Estimates, from a fitted model

Columns: ML-estimated Debye temperature θ_D [kelvin]; ML-estimated incompressibility [GPa]; ML-estimated volume per atom [Å³]; ML-estimated shear modulus [GPa]; ML-estimated elastic modulus [GPa]
calcium nickel oxide CaNiO = 429, 108, 14.1, 54, 140
strontium europium iron antimonide Sr0.38Eu0.57Fe4Sb12 = 281, 85, 23, 51, 119
IrCl2O = 183, 38.2, 19.1, 17.7, 48.5
BaBi2S4 = 188, 31.0, 27, 18.5, 45.3
H0.04Cd0.96Cu = 239, 93, 15.5, 30.1, 81
VHgSe2 = 176, 53, 22, 22.9, 60
NiMn2O2 = 414, 125, 11.2, 53, 135
Sr6Co3Te4PbO21 = 388, 129, 12.9, 53, 134